Compound; Functional; Remark; Work of separation [J/m²]
Sm2O2Te(103) (I4/mmm) grown on CuRhO2(01-12) (R-3m); ML-r2SCAN+rVV10; this method failed a lab check; 1.47
ScAl3(100) (Pm-3m) grown on ScAuSn(100) (F-43m); ML-r2SCAN+rVV10; this method failed a lab check; 2.06
F-43m AlSb(110) on Pmc21 InGaN2(010) [wurtzite (10-10)]; ML-r2SCAN+rVV10; this method failed a lab check; 1.70
SiB3(100) (Imma) grown on BaZrO3(110) (Pm-3m), fit 4; ML-r2SCAN+rVV10; this method failed a lab check; 2.29
Nb(110) (Im-3m) grown on Ta2B(001) (I4/mcm); ML-r2SCAN+rVV10; this method failed a lab check; 5.30
Sr3P2O8(0001) (R-3m) grown on BaSiO3(001) (P212121); ML-r2SCAN+rVV10; this method failed a lab check; 0.88
AgAlSe2(110) (I-42d) grown on LiGa(111) (Fd-3m); ML-r2SCAN+rVV10; this method failed a lab check; 0.96
AgInSe2(101) (I-42d) grown on HfS2(0001) (P-3m1); ML-r2SCAN+rVV10; this method failed a lab check; 0.19
ZnAl2S4(100) (Fd-3m) grown on Si3N4(10-10) (P63/m); ML-r2SCAN+rVV10; this method failed a lab check; 1.63
P63/mmc Hf(10-10) on P-1 HfZrO4(110) [baddeleyite (110)]; ML-r2SCAN+rVV10; this method failed a lab check; 2.47
Nb3Pt(100) (Pm-3n) grown on Ti3InN(100) (Pm-3m); ML-r2SCAN+rVV10; this method failed a lab check; 4.27
ScPO4(110) (I41/amd) grown on MgB9N(0001) (R-3m); ML-r2SCAN+rVV10; this method failed a lab check; 1.15
TaB(001) (Cmcm) grown on YMg(110) (Pm-3m); ML-r2SCAN+rVV10; this method failed a lab check; 3.23
KNbO3(100) (Amm2) grown on GaAs(111)B (F-43m); ML-r2SCAN+rVV10; this method failed a lab check; 0.79
I41/amd Sn(110) on P42/nmc Nb4O5(201); ML-r2SCAN+rVV10; this method failed a lab check; 1.56
MoTe2(001) (P21/m) grown on Cu2ZnSiS4(010) (Pmn21); ML-r2SCAN+rVV10; this method failed a lab check; 0.34
NiSi2(111) (Fm-3m) grown on GaAs(111)B (F-43m); ML-r2SCAN+rVV10; this method failed a lab check; 1.54
P63/mmc Ta4AlC3(0001) on Pcca BiGaO3(010); ML-r2SCAN+rVV10; this method failed a lab check; 1.03
FeCo(110) (Pm-3m) grown on HfS2(0001) (P-3m1); ML-r2SCAN+rVV10; this method failed a lab check; 1.21
Tl(0001) (P63/mmc) grown on BaMoO4(001) (I41/a); ML-r2SCAN+rVV10; this method failed a lab check; 0.39
WS2(0001) (P63/mmc) grown on CuGaSe2(103) (I-42d); ML-r2SCAN+rVV10; this method failed a lab check; 0.23
Sn2S3(001) (Pnma) grown on Zn3P2(100) (P42/nmc), fit 2; ML-r2SCAN+rVV10; this method failed a lab check; 0.48
Nb3Te4(10-10) (P63/m) grown on AuSn4(110) (Ccce); ML-r2SCAN+rVV10; this method failed a lab check; 1.11
YPt2(100) (Fd-3m) grown on SrO(100) (Fm-3m); ML-r2SCAN+rVV10; this method failed a lab check; 1.34
Ba3As2O8(0001) (R-3m) grown on BeS(110) (F-43m), fit 2; ML-r2SCAN+rVV10; this method failed a lab check; 0.22
YbIn(100) (Pm-3m) grown on Bi4Se3(0001) (R-3m); ML-r2SCAN+rVV10; this method failed a lab check; 2.25
La2O2Te(101) (I4/mmm) grown on ZrGeO4(001) (I41/a); ML-r2SCAN+rVV10; this method failed a lab check; 0.66
AlInP2(112) (P-4m2) [zincblende (110)] grown on BaO2(001) (I4/mmm); ML-r2SCAN+rVV10; this method failed a lab check; 0.69
TiSi2(010) (Cmcm) grown on SiC2N4(110) (Pn-3m); ML-r2SCAN+rVV10; this method failed a lab check; 0.96
Fm-3m Co2FeAl(100) on I4/mmm Ca4Bi2O(001); ML-r2SCAN+rVV10; this method failed a lab check; 1.62
LiO(0001) (P63/mmc) grown on FeCo(110) (Pm-3m); ML-r2SCAN+rVV10; this method failed a lab check; 2.66
Cs2PtC2(10-10) (P-3m1) grown on MoS2(0001) (P63/mmc); ML-r2SCAN+rVV10; this method failed a lab check; 0.36